Surrogate-model predictions

Compound & Space group & Functional & Remark & Slope of ln(magnetic moment) vs. ln(volume) \\
\hline
Hf$_{2}$CoRhIr$_{2}$Al$_{2}$ & C2 & ML-r2SCAN meta-GGA & - & 1.2 \\
SrNb$_{4}$ZnRu$_{2}$O$_{16}$ & C2/m & ML-r2SCAN+U & - & 0.3 \\
Ti$_{4}$Ni$_{15}$Zn & P4/mmm & ML-r2SCAN meta-GGA & - & 1.9 \\
Na$_{2}$BaMn(SeO$_{4}$)$_{2}$ & P$\bar{3}$m1 & ML-r2SCAN+U & - & 0.0 \\
Fe$_{4}$Ru$_{5}$ & I4/mmm & ML-r2SCAN meta-GGA & - & 1.1 \\
La$_{2}$Ni$_{6}$B & Fm$\bar{3}$m & ML-r2SCAN meta-GGA & - & 3.6 \\
Er$_{5}$Zn$_{10}$Co$_{9}$Os$_{6}$ & Pmm2 & ML-r2SCAN meta-GGA & 4f moments left out & 1.1 \\
CuSrSbF$_{7}$ & P2$_{1}$/c & ML-r2SCAN meta-GGA & - & 0.0 \\
CrPd$_{4}$Zn$_{3}$ & Pmmm & ML-r2SCAN meta-GGA & - & 0.4 \\
CoIr5Ga4 & P4/mmm & ML-r2SCAN meta-GGA & - & 0.6 \\
Y$_{4}$Al$_{4}$Co$_{2}$Ni & Cmmm & ML-r2SCAN meta-GGA & - & 2.5 \\
V$_{3}$CrW & Pnma & ML-r2SCAN meta-GGA & - & 9.8 \\